These calculated values have been blurred a little, so none is exact.

Entry for migration of the sodium interstitial in orthorhombic yttrium fluoride (1+ charge state): approximate DFT-HSE06 energy barrier for migration along [0 1 0] = 0.95 eV.
The short answer is that the approximate DFT-r2SCAN E(impurity at interface) − E(impurity in bulk Si) for Sn in place of Ge or Si at the interface of Si0.75Ge0.25 on Si(110) (1.19×10¹⁴ per cm²) (remark: the alloy is an ordered stand-in) is -0.1 eV.
Using approximate DFT-HSE06, we find that the impurity energy difference (In0.5Ga0.5As bulk minus InP bulk) for interstitial Cu at the In0.5Ga0.5As/InP(001) interface (1.43×10¹⁴ per cm²) is about -0.06 eV.
Based on approximate LDA (Quantum ESPRESSO, on a learned potential's structure), the segregation energy normalized by the number of defects for a Σ11(113) grain boundary in Rh with H in hole 1 is estimated at -0.28 eV.
For Si0.875Sn0.125/Ge0.96875Sn0.03125 on Si0.25Ge0.75(001), the valence-band edge of Si0.875Sn0.125 above that of Ge0.96875Sn0.03125 at the approximate HSE06 + SOC level of theory is -0.49 eV.
The approximate DFT-HSE06 energy barrier for three-dimensional migration for vacancy-mediated iron diffusion on the indium sublattice in zinc-blende indium phosphide (3- charge state, unpaired electrons: 5) is about 1.33 eV.
In the approximate DFT-r2SCAN description of Sr on Zr's site next to interstitial H in monoclinic ZrO2 (P21/c), the (-1/-3) defect level above the top of the valence band is about 3.51 eV.
For a system consisting of Pnma LaGaO3(110) on P63/mmc MoSe2(0001), the approximate r²SCAN+rVV10 with HSE06 band edges conduction-band edge of LaGaO3 above that of MoSe2 is 2.4 eV.
The approximate DFT-HSE06 number for the metastable (-1/-2) defect level below the bottom of the conduction band of a carbon–lanthanum defect pair (CO–LaZr) in monoclinic zirconia is about 1.91 eV.
The approximate DFT-r2SCAN number for the activation barrier for migration along the (0 1 0) plane (upper bound) of migration of the lanthanum interstitial in polar orthorhombic hafnium oxide (3+ charge state) (remark: In r2SCAN a form with the displaced host atom further from the guest, or the host further rearranged, lies up to 0.3 eV below the lowest compact form; The r2SCAN search in 96 sites also met a path whose top is at only about 2.9 eV) is 2.8 eV.
Checked the approximate r²SCAN+rVV10 with HSE06 band edges electron barrier height for hexagonal Hf(10-11) on top of SiC(110) (F-43m) (remark: this method failed a lab check: a barrier's change between two metals on one substrate) and got about 0.96 eV.
